# ML estimates for possibly hypothetical materials

When K6YSe2F5 (space group R-3) is calculated with ML-DFT-r2SCAN, the effective hole mass is 7.2 m_0.

When GeVSe4 (space group Cmc2_1) is calculated with ML-r²SCAN+rVV10, the effective hole mass is 1.86 m_0.